Compound  Symmetry  Functional  Result
ScZn contact to Si (001), with segregated Ir  -  ML-DFT (r2SCAN)  interface energy -0.37 J/m²
Hf<sub>3</sub>Zn<sub>3</sub>Te<sub>8</sub>Pt<sub>5</sub>(010)  #8  ML-DFT (r2SCAN)  work function 4.52 eV